A fitted model's guesses for possibly hypothetical materials (not calculations):

CuCo [Pm-3m] by ML-DFT (r2SCAN) → elastic shear modulus 71 GPa
La3Te2S [C2/m] by ML-r²SCAN+rVV10 → elastic shear modulus 31.5 GPa
BaSrSnCO6 [P1] by ML-DFT (r2SCAN) → elastic shear modulus 50 GPa
PbBaBe(SO4)F4 [I-4m2] by ML-r²SCAN+rVV10 → elastic shear modulus 24.1 GPa
LiGaS2 (lithium thiogallate) [Pna21] by ML-DFT (r2SCAN) → elastic shear modulus 24.2 GPa
CaW4Ru45Pt6 [P-1] by ML-DFT (r2SCAN) → elastic shear modulus 166 GPa
ThNi2B2N [I4/mmm] by ML-DFT (r2SCAN) → elastic shear modulus 89 GPa
Ag23Sr12 [P-3m1] by ML-DFT (r2SCAN) → elastic shear modulus 16.5 GPa